Surrogate-model predictions

## zircon-type HfSiO₄ (I4₁/amd, No. 141), vanadium hopping between interstitial positions, +3 charge state
surrogate r2SCAN meta-GGA results
migration barrier: 0.74 eV

## GeO2 (P3121), +1 state of W interstitial, α-quartz
surrogate r2SCAN results
hopping barrier for long-range diffusion: 1.28 eV

## 4H-SiC, mobile interstitial Co with charge -1
ML-HSE06 results
migration barrier: 1.92 eV

## germanium, substitutional P on the Ge sublattice diffusing with a Ge vacancy with charge +2
surrogate r2SCAN results
hopping barrier for long-range diffusion: 1.51 eV

## WS2 (P63/mmc), interstitial Sn [+2], bulk 2H
ML-estimated r2SCAN results
hopping barrier for long-range diffusion: 1.52 eV

## θ-Al2O3, Fe(i) in the 0 charge state
ML-predicted HSE06 results
hopping barrier for long-range diffusion: 0.14 eV

## TiO2, vacancy-mediated Mo_Ti (V_Ti partner) carrying total charge -2, rutile
estimated r2SCAN results
activation energy for migration: 2.23 eV

## ZnO, As atom at an interstitial site in the +5 charge state, wurtzite
ML-estimated HSE06 results
diffusion barrier: 2.09 eV

## wurtzite BeO, Hf interstitial in charge state +4
ML-predicted HSE06 results
energy barrier for diffusion (excluding formation): 2.68 eV

## ZnTe (F-43m), +3 state of Mo(i), zinc-blende
estimated HSE06 results
migration barrier: 1.55 eV

## CaF2, substitutional Hf on the Ca sublattice diffusing with a Ca vacancy, q = 0, fluorite-type
surrogate r2SCAN results
migration barrier: 3 eV

## GaAs, W interstitial in the +1 charge state, zinc-blende
surrogate HSE06 results
migration barrier: 1.29 eV